Machine-learning estimates, not calculations

At the surrogate HSE06 hybrid DFT level, In-site Sn neighboring In-site Sr in c-In₂O₃ (remark: shallow levels aren't counted) shows a (+/0) thermodynamic transition level above the valence band edge of 0.37 eV.